A fitted model's guesses for possibly hypothetical materials (not simulated directly):

Formula	Symmetry	System	Method	Remark	Result
hexagonal NaGeP	P6₃mc	-	ML-r2SCAN+rVV10	-	electron band mass 0.30 m₀
Cu2Li3AsSe2S2	P1	-	ML-DFT (r2SCAN)	-	r2SCAN electronic dielectric constant 7.72
SrMg8Hg15Cd8S32	I-4	-	ML-HSEsol	-	estimated energy band gap 1.77 eV
cubic CaSe(100)/cubic ErSb(100) interface	-	-	ML-r2SCAN+rVV10	this method failed a lab check	work of separation 0.77 J/m2
cubic VRhGa₂	Fm-3m	v(Rh) migration, path: the easiest	ML-r2SCAN on a learned potential's paths	-	migration barrier 1.89 eV
amorphous lanthanum silicon titanium oxide (Si/(La+Si+Ti) = 0.32, Ti/(La+Si+Ti) = 0.09)	-	-	an ML model of a learned potential	-	specific mass 5.04 g/cm³
cubic Y₄SiHf₁₂	Im-3m	-	ML-r2SCAN, quasi-harmonic to first order	-	r²SCAN orientation-averaged coefficient of linear thermal expansion at room temperature 7.9 ×10⁻⁶ K⁻¹
Sm4Ge2SN2O6	Cmc21	S on N's site, in the growth that favours it most	ML-r2SCAN with HSE06 band edges	further charges may be stable	defect formation energy at mid-gap 1.97 eV
orthorhombic ordered ZnTe₀.₈S₀.₂	Imm2	-	ML-DFT (r2SCAN)	-	effective hole mass 0.47 m₀
junction between MgZnO (Mg fraction 0.1875) and MgZnO (Mg fraction 0.125), strained to Al₀.₁₈₇₅Ga₀.₈₁₂₅N (10−10)	-	-	ML-HSE06+SOC	this method failed a lab check	valence band offset Ev(Mg₀.₁₈₇₅Zn₀.₈₁₂₅O) − Ev(Mg₀.₁₂₅Zn₀.₈₇₅O) -0.06 eV
orthorhombic Pd₂Bi₃	Cmcm	-	ML-r2SCAN+rVV10, from the Fermi surface	-	direction-averaged plasma frequency 4.85 eV
junction between InGaSb (In fraction 0.125) and AlAsSb (Sb fraction 0.8125), strained to AlP₀.₈₁₂₅Sb₀.₁₈₇₅ (001)	-	-	ML-HSE06+SOC	this method failed a lab check	conduction band offset Ec(AlAs₀.₁₈₇₅Sb₀.₈₁₂₅) − Ec(In₀.₁₂₅Ga₀.₈₇₅Sb) -0.15 eV